Estimates for ideal, clean interfaces

[surrogate r2SCAN+rVV10] Pm-3m PrMg(100) on Pm-3n Nb3Sn(111): work of separation (WoS) = 2.6 J/m²
[surrogate r2SCAN+rVV10] Na(110) in contact with SrO(110) (remark: this method failed a lab check: a work of adhesion's change between two substrates): interfacial cleavage energy = 0.81 J/m²
[surrogate r2SCAN+rVV10] Fm-3m ScS(100) on P-3m1 Sb2Te(0001): work of separation (WoS) = 0.68 J/m²
[surrogate r2SCAN+rVV10] Ti9Se2(100) deposited on Pr2O2S(0001) (remark: this method failed a lab check: work of separation): work of separation (WoS) = 1.81 J/m²
[surrogate r2SCAN+rVV10] Zr3Al3C5(0001) deposited on AgAlS2(101) (remark: this method failed a lab check: work of separation): work of separation (WoS) = 1.74 J/m²
[surrogate r2SCAN+rVV10] Pd4S(110) deposited on cubic C(111) (remark: this method failed a lab check: work of separation): work of separation (WoS) = 4.01 J/m²
[surrogate r2SCAN+rVV10] PtSn(10-11) deposited on CoAl(110): work of separation (WoS) = 2.9 J/m²
[surrogate r2SCAN+rVV10] Pm-3m HoMg(100) on P-3m1 CaI2(0001) (remark: this method failed a lab check: work of separation): work of separation (WoS) = 0.43 J/m²
[surrogate r2SCAN+rVV10] FePt(001) deposited on MgAu(110): work of separation (WoS) = 3.43 J/m²
[surrogate r2SCAN+rVV10] I41/amd Sn(100) on P63/mmc AuSn(10-11): work of separation (WoS) = 1.27 J/m²
[surrogate r2SCAN+rVV10] P63/mmc InGaO3(0001) on Fm-3m HgF2(111): work of separation (WoS) = 1.38 J/m²
[surrogate r2SCAN+rVV10] Bi2Al4O9(010) deposited on BaO(100): work of separation (WoS) = 0.59 J/m²
[surrogate r2SCAN+rVV10] ilmenite-type CaSnO3(10-14) deposited on SrMoO4(001): work of separation (WoS) = 1.1 J/m²
[surrogate r2SCAN+rVV10] Nb3S4(10-10) deposited on SrF2(111) (remark: this method failed a lab check: work of separation): work of separation (WoS) = 0.83 J/m²
[surrogate r2SCAN+rVV10] K2PdCl6(111) deposited on Tl2PtCl6(111): work of separation (WoS) = 0.33 J/m²
[surrogate r2SCAN+rVV10] F-43m GaP(100) on Pnma BaI2(100): work of separation (WoS) = 0.76 J/m²
[surrogate r2SCAN+rVV10] Be(0001) in contact with ε-TaN-type TaN(10−11) (remark: this method has passed no lab check, and failed one on pairs that react): interfacial cleavage energy = 3.15 J/m²
[surrogate r2SCAN+rVV10] Nb(110) on Al-ended Ta2AlC(0001) (211 MAX structure) (remark: this method has passed no lab check, and failed one on pairs that react): interfacial cleavage energy = 4.1 J/m²
[surrogate r2SCAN+rVV10] ScAs(100) deposited on Sm2O2Se(01-11) (remark: this method failed a lab check: work of separation): work of separation (WoS) = 1.05 J/m²
[surrogate r2SCAN+rVV10] Zr(0001) in contact with ZrSi(111) (remark: this method has passed no lab check, and failed one on pairs that react): interfacial cleavage energy = 3.4 J/m²
[surrogate r2SCAN+rVV10] P21/m Ta2Se3(10-1) on Fm-3m Rh2P(111): work of separation (WoS) = 1.07 J/m²
[surrogate r2SCAN+rVV10] α-W(110) deposited on hexagonal GaN(11-20) (remark: this method failed a lab check: work of separation): work of separation (WoS) = 3.04 J/m²
[surrogate r2SCAN+rVV10] Fd-3m LaRu2(100) on Fm-3m CoSi2(110): work of separation (WoS) = 3.71 J/m²
[surrogate r2SCAN+rVV10] Zn(0001) in contact with Mg-ended MgB2(0001) (remark: this method has passed no lab check, and failed one on pairs that react): interfacial cleavage energy = 1.78 J/m²
[surrogate r2SCAN+rVV10] ZrTe5(010) deposited on Y2Si2O7(110) (remark: this method failed a lab check: work of separation): work of separation (WoS) = 0.26 J/m²
[surrogate r2SCAN+rVV10] TiTe2(0001) deposited on YH2(111): work of separation (WoS) = 1.49 J/m²
[surrogate r2SCAN+rVV10] FePd(101) deposited on YGe(010): work of separation (WoS) = 2.77 J/m²
[surrogate r2SCAN+rVV10] LaRhO3(100) deposited on Ba3As2O8(01-12): work of separation (WoS) = 1.4 J/m²
[surrogate r2SCAN+rVV10] Sc5Ge3(10-10) deposited on Bi2O2Te(103) (remark: this method failed a lab check: work of separation): work of separation (WoS) = 2.97 J/m²
[surrogate r2SCAN+rVV10] R-3m KNdS2(0001) on P63/mmc Li3P(0001): work of separation (WoS) = 0.52 J/m²
[surrogate r2SCAN+rVV10] F-43m InAs(100) on Fm-3m NiO(100): work of separation (WoS) = 1.04 J/m²
[surrogate r2SCAN+rVV10] Pt(111) in contact with VB(101) (remark: this method has passed no lab check, and failed one on pairs that react): interfacial cleavage energy = 4.55 J/m²